Estimated by a model fitted to DFT

hafnon, HfSiO4, Cl on the O site next to a missing Hf atom
functional: ML-HSE06
remark: shallow levels aren't counted
ε(+2/+1) measured down from the conduction band edge: 6.51 eV

α-Al2O3, complex of a Fe interstitial and a Ni interstitial
functional: ML-predicted HSE06
energy released by the reaction Fe_i(0) + Ni_i(0) → Fe_i–Ni_i(0): 0.64 eV